monoclinic Ba2ScTaO6 (P21/c), potassium dopant on a barium site (KBa)
functional: ML-r2SCAN with HSE06 band edges
remark: further charges may be stable
donor level (+1/0) above Ev: 0.55 eV

non-crystalline In0.61Ge0.15Mg0.13Zn0.11O1.455
functional: ML-r2SCAN+rVV10
remark: a learned potential made the glass
density ρ: 6.05 g/cm3

tetragonal Nb3Se2S4 (P42/n)
functional: ML-DFT-r2SCAN
bulk modulus B0: 48.1 GPa

ZrC on Si(001), with segregated C
functional: ML-r2SCAN with HSE06 band edges
remark: this method failed a lab check
Ec − EF at the interface: 0.38 eV

Tl(0001)/MoB(110) (α-MoB structure) interface
functional: ML-r2SCAN+rVV10
remark: this method failed a lab check
interfacial work of separation: 1.54 J m-2

monoclinic Yb15Sc5Cu3Ni (C2/m)
functional: ML-DFT-r2SCAN
G-modulus: 18.3 GPa

amorphous Co44S26Ga26In4 oxide
functional: ML-DFT-r2SCAN
remark: a learned potential made the glass
zero-frequency dielectric constant: 8.9

HfRu on amorphous Al2O3 with 7 O/nm² between them
functional: ML-DFT-r2SCAN
remark: a learned potential made the glass; this method failed a lab check
EWF: 4.26 eV